| formula | space group | functional | result |
|---|---|---|---|
| PoTeS(0001) | No. 156 | ML-r²SCAN+rVV10 | surface energy 0.17 J/m² |
| Sr₈Cu₈BiP₇ | No. 187 | ML-r²SCAN | predicted bandgap 0.00 eV |